Estimates for ideal, clean interfaces

ML-predicted r2SCAN+rVV10 run on YCu5(10-10) on a GaAs(100) substrate (remark: this method failed a lab check: work of separation) finished: work of separation = 2.2 J m⁻²
ML-predicted r2SCAN+rVV10 run on Tl(0001) on a SiO2(001) [P41212] substrate (remark: this method failed a lab check: work of separation) finished: work of separation = 0.8 J m⁻²
ML-predicted r2SCAN+rVV10 run on Ca2Pt3O8(0001) on a RbSmO2(0001) substrate finished: work of separation = 1.1 J m⁻²
ML-predicted r2SCAN+rVV10 run on F-43m ScPdSb(110) on Pm-3m TlCl(110) finished: work of separation = 1.1 J m⁻²
ML-predicted r2SCAN+rVV10 run on Fe(110) on top of Sn-terminated SrSnO3(010) (orthorhombic perovskite type) (remark: this method failed a lab check: a work of adhesion's change between two substrates) finished: work of separation = 2.5 J m⁻²
ML-predicted r2SCAN+rVV10 run on Au(111) on a PtSn2(111) substrate finished: work of separation = 1.7 J m⁻²
ML-predicted r2SCAN+rVV10 run on Pbam PbZrO3(100) on P4/nmm AgLaOS(102) finished: work of separation = 1.4 J m⁻²
ML-predicted r2SCAN+rVV10 run on TmAu(111) on a LaSe(100) substrate finished: work of separation = 1.5 J m⁻²
ML-predicted r2SCAN+rVV10 run on F-43m CdTe(110) on Pm-3m KZnF3(110) finished: work of separation = 0.3 J m⁻²
ML-predicted r2SCAN+rVV10 run on GdTaO4(001) on a TlF(100) substrate finished: work of separation = 0.4 J m⁻²
ML-predicted r2SCAN+rVV10 run on KCl(110) on an YScO3(100) substrate finished: work of separation = 0.6 J m⁻²
ML-predicted r2SCAN+rVV10 run on SiC2N4(100) on a ZnSb2O6(100) substrate finished: work of separation = 2 J m⁻²